Properties predicted by machine learning (not first-principles results).

Calculations on the (110) surface of FeCrO4 (Cmcm) (from the bulk band edges) with ML-r2SCAN+U yield a VBM depth below vacuum of 7.59 eV.